Estimates, from a fitted model

# ML-estimated modulus of compression [gigapascals]; ML-estimated thermal conductivity κ [W/(m K)]; ML-estimated average atomic volume [Å³]; ML-estimated shear modulus μ [GPa]
CePS4 (I41/amd) | 45 1.77 23.7 20
MnRhSi | 150 10.5 13.91 72
NaBr$_{0.5}$Cl$_{0.5}$ | 23 2.76 24.6 13
LaW4Se12 (Im-3) | 45 1.31 24.0 23
Ag0.5Li0.5CoO2 | 150 8.3 9.77 57
Ti$_6$BSiC$_4$ | 190 31.1 11.24 160
Na$_2$Cu$_2$O$_3$ | 66 4.11 12.29 31
MnAgAu$_2$ | 120 63 16.57 36